According to ML-DFT (r2SCAN), orthorhombic CaDy₂O₄ (Pnma, orthorhombic) has a valence-band hole effective mass of 2.68 m_e.
According to ML-r2SCAN+rVV10, monoclinic K₂B₂Te₇ (C2/c, monoclinic) has a valence-band hole effective mass of 1.15 m_e.
At the ML-r2SCAN+rVV10 level, orthorhombic TlLi₂YBr₆ (C222₁, orthorhombic) shows a valence-band hole effective mass of 1.82 m_e.
At the ML-r2SCAN+rVV10 level, triclinic C₁₄H₁₅BrO₄S (P1̄, triclinic) shows a valence-band hole effective mass of 10.1 m_e.
At the ML-r2SCAN+U+rVV10 level, monoclinic Rb₆CdCu₅Cl₁₈ (Cm, monoclinic) shows a valence-band hole effective mass of 3.6 m_e.
At the ML-DFT (r2SCAN) level, Li2LaYSe4 (P2/m) shows a valence-band hole effective mass of 0.95 m_e.
At the ML-r2SCAN+rVV10 level, triclinic C₁₄H₁₆F₃NO₂ (P1̄, triclinic) shows a valence-band hole effective mass of 13.9 m_e.
According to ML-r2SCAN+rVV10, triclinic C₈H₂₆O₄Pt₂ (P1̄, triclinic) has a valence-band hole effective mass of 13.4 m_e.
According to ML-DFT (r2SCAN), monoclinic Ba₄Sr₂C₉ (Cc, monoclinic) has a valence-band hole effective mass of 2.19 m_e.
At the ML-DFT (r2SCAN) level, NdAl22O34 (P-1) shows a valence-band hole effective mass of 15.9 m_e.
According to ML-r2SCAN+rVV10, LaAgSnO3 (P21/m) has a valence-band hole effective mass of 1.70 m_e.
At the ML-DFT (r2SCAN) level, orthorhombic Ra₇Al₇P₇SeO₉ (Pmc2₁, orthorhombic) shows a valence-band hole effective mass of 1.15 m_e.